Machine-learning estimates for possibly hypothetical materials (not first-principles results).

With ML-RPBE, we obtain for a (001) slab of Ag1 Mg1 Si2 Sr1 in I-4m2 an adsorption energy of H by RPBE of -0.27 eV.

With ML-hybrid DFT (HSE06), we obtain for Cs2OsBr6 in I4/mmm an electronic permittivity of 3.69.

With an ML model of the study of a defect (r2SCAN+rVV10, against HSE06's band edges, with one trapped carrier's self-interaction removed), we obtain for Li at the Al position in Al1 Ga1 Se4 Zn1 in I-4 (remark: further charges may be stable) a defect's formation energy in mid-gap, under the growth that favours it of 0.97 eV.

With ML-r2SCAN+rVV10, we obtain for a neutral missing S atom in La2 Mo6 S9 in P4<sub>2</sub>/mnm (S-rich) a formation energy of 3.56 eV.

With ML-DFT (r2SCAN), we obtain for CoOs3Si4 in Im-3m a bulk modulus of 293 GPa.

With an ML model of a dielectric-dependent hybrid with spin–orbit coupling, we obtain for Sr<sub>0.5</sub>Pb<sub>0.5</sub>HfO<sub>3</sub>/BaTiO<sub>3</sub> (substrate: LaGaO<sub>3</sub>(001)) (remark: this method failed a lab check) a hole barrier from the first layer into the second of 0.67 eV.

Calculations on NiSO<sub>3</sub>·6H<sub>2</sub>O in R3 with ML-r2SCAN+U+rVV10 yield a bulk modulus of 32.9 GPa.

Calculations on GeBi<sub>2</sub>Te<sub>4</sub> in bilayer form with ML-r2SCAN+rVV10 (remark: this method failed a lab check) yield a work of separation of 0.314 J/m².

Calculations on ZrMnRhIn in I4mm with ML-hybrid DFT (HSE06) yield an estimated band gap of 0.00 eV.

Calculations on Ba1 O7 Si2 Y1 in Cmcm (at 300 K) with ML-r2SCAN+U yield an isotopically pure lattice thermal conductivity of 2.86 W/(m K).

With ML-r2SCAN+D3, we obtain for a-As–Te–Se (28 at.% As, 56 at.% Te and 16 at.% Se) (remark: a learned potential made the glass) an estimated gap without tail states of 1.05 eV.

With ML-r2SCAN+rVV10, we obtain for Al31 Bi16 Ni1 P16 in C2 (temperature: 300) a mean lattice thermal conductivity with one isotope of each element at 300 K by the Boltzmann equation in r2SCAN of 8.0 W/(m K).

Calculations on Hf2 O21 Sr6 Zn3 Zr4 in Pc with ML-r2SCAN+U, with HSE06's ε∞ yield a static dielectric constant of 29.8.

Calculations on N at the O position in Bi2 Ca1 O4 in C2/c with ML-hybrid DFT (HSE06) (remark: further charges may be stable) yield a transition level above valence band (0/-1) of 1.61 eV.

Calculations on Cl5 Cu1 In1 K1 in C2/c with ML-r2SCAN+rVV10 yield an electron effective mass of 0.51 electron masses.

Calculations on Ge1 Mn3 O10 Sc2 Zn2 in C2/c (at 300 K) with ML-r2SCAN+U yield an isotopically pure lattice thermal conductivity of 9.1 W/(m K).

With ML-DFT (r2SCAN), we obtain for a (0001) slab of Ir3 Np1 O12 Rb2 in R-3m a surface energy of 0.64 J/m².

With ML-r2SCAN+rVV10 with HSE06 band edges, we obtain for Sr(111) on top of SnO(001) an electron barrier of -0.56 eV.

Calculations on the dilute limit of S doping in Sc (scandium) in P6<sub>3</sub>/mmc with ML-DFT (r2SCAN) yield a heat of solution from its element of -2.28 eV.

With ML-HSE06 with spin–orbit coupling, we obtain for GaAs/In<sub>0.125</sub>Ga<sub>0.875</sub>As<sub>0.5625</sub>Sb<sub>0.4375</sub> (substrate: GaAs(001)) (remark: this method failed a lab check) an electron barrier from the first layer into the second of 0.06 eV.

Calculations on Ba2CdF6 in P-3m1 (at 300 K) with ML-DFT (r2SCAN) yield an isotopically pure lattice thermal conductivity of 1.48 W/(m K).

Calculations on a (010) slab of F6 Mo1 Pb1 in P-1 with ML-r2SCAN+U yield a surface energy of 0.25 J/m².

Calculations on a-Zr-Al-O-N (cation ratio Zr:Al = 77:23, N/(N+O) = 0.68) with ML-r2SCAN with HSE06's shift (remark: a learned potential made the glass; this method failed a lab check) yield an estimated Tauc gap of 2.91 eV.

With ML-DFT (r2SCAN), we obtain for Pd<sub>3</sub>Ga in contact with a-ZrO<sub>2</sub> (remark: a learned potential made the glass; this method failed a lab check) an effective work function of 4.52 eV.

Calculations on NaLiWO3 in C2/m with ML-DFT (r2SCAN) yield a hole mass of 2.59 m_e.

Calculations on a neutral missing N atom in Hf1 N1 Y2 in Cmc2<sub>1</sub> (N-rich) with ML-DFT (r2SCAN) yield a formation energy of 4.20 eV.

Calculations on a (201) slab of Ge3 O1 Sr1 in P4/mbm with ML-DFT (r2SCAN) yield a work function of 3.70 eV.

With ML-DFT (r2SCAN), we obtain for Ge2 Mg1 O6 Sr1 in C2/c (at 300 K) an isotopically pure lattice thermal conductivity of 5.3 W/(m K).

With ML-r2SCAN+rVV10 with HSE06 band edges, we obtain for the trigonal ZrS<sub>2</sub>(0001)/hexagonal ZnS(10-10) [4H polytype] heterojunction a valence offset (film less substrate) of -0.55 eV.

With an ML model of the study of a defect (r2SCAN, against HSE06's band edges), we obtain for Sn at the In position in Ba3 In2 P4 in C2/c (remark: further charges may be stable) a defect's formation energy in mid-gap, under the growth that favours it of 0.38 eV.

With ML-hybrid DFT (HSE06), we obtain for In2NbO5 in Cm an estimated band gap of 2.43 eV.

With ML-DFT (r2SCAN), we obtain for an amorphous SiO<sub>2</sub>/HfO<sub>2</sub> gate stack with 75% Ac–25% In oxide dipole layer (remark: a learned potential made the glass; this method failed a lab check; the HfO2 is largely crystalline) a threshold shift of -0.548 V.